Estimates, from a fitted model

compound | ML-estimated optical refractive index
Na2O8S2Sr | 1.55
Na2CoP4O12 | 1.56
tetragonal BaClNdO3Sr (P4/nmm) | 1.93
LiBaI3 | 2.00
hexagonal BCa3H3S6 (P6_3/m) | 2.02
Ag2AlCdCl7 | 1.73
Ca2F2SiTe3 | 2.48
F3H2O2PbSc | 1.78